# Properties predicted by machine learning for materials that may not exist

compound & symmetry & method & saturation magnetization [T] \\
\hline
Ba$_{7}$Cu$_{8}$MgO$_{16}$ & Cm & ML-HSE06 & 0.00 \\